Calculated results with some random noise added

hafnon, HfSiO4, La_Hf-Si_Hf pair | approximate HSE06 (remark: the host may rearrange around La_Hf–Si_Hf(+1)) | (+2/+1) level measured from the valence band maximum: 0.2 eV
α-Al2O3 (R-3c), empty O lattice site and substitutional Ga on the Al site on neighbouring sites | approximate HSE06 | -1/-2 charge-state transition energy above the VBM: 7.1 eV
Cu2O (Pn-3m), H atom at an interstitial site | approximate HSE06 | transition level above valence band (+1/0): 0.19 eV
α-quartz SiO2, Cu interstitial directly beside one B atom in place of a host Si atom | approximate HSE06 | transition level for +1/0 relative to the VBM: 2.86 eV
polar orthorhombic HfO2, C-on-O substitution next to an interstitial H atom | approximate HSE06 | transition level above valence band (+1/-1): 3.1 eV
quartz-type GeO2, nearest-neighbor pair of a Si atom occupying a Ge site and substitutional N on the O sublattice | approximate HSE06 | 0/-1 thermodynamic level (from VBM): 3.31 eV
beta-Si3N4, P_Si substitution | approximate HSE06 (remark: some electrons of P_Si(-3) may be the host's own) | E(-1/-3) − E_VBM: 4.8 eV
Hf0.5Zr0.5O2 in hafnia's polar orthorhombic form, with Hf and Zr in alternate (001) planes, W occupying one Hf site in the first coordination shell of one C atom in place of a host O atom | approximate HSE06 (remark: some electrons of C_O–W_Hf(-4) may be the host's own) | thermodynamic -2/-4 level above the valence band: 5.2 eV
zinc-blende InP, O_P substitution next to an indium vacancy | approximate HSE06 (remark: O_P–v_In(+4) can rearrange into a lower defect; the host may rearrange around O_P–v_In(+4); O_P–v_In(+2) can rearrange into a lower defect; O_P–v_In can rearrange into a lower defect; the host may rearrange around O_P–v_In(+2); at or just beyond a band edge in HSE06) | energy of the +4/+2 transition above the valence band top: -0.15 eV
rock-salt MgO, N_O-N_O complex | approximate HSE06 | ε(+3/+2) referenced to the valence band edge: 1.13 eV
monoclinic ZrO2, Nb on the Zr site next to Y replacing a Zr atom | approximate HSE06 | -1/-2 level relative to the VBM: 4.05 eV
rhombohedral LaAlO3, single Mg atom replacing Al immediately neighbouring an empty La lattice site | approximate HSE06 (remark: the host may rearrange around Mg_Al–v_La(0)) | transition level above valence band (0/-3): 0.56 eV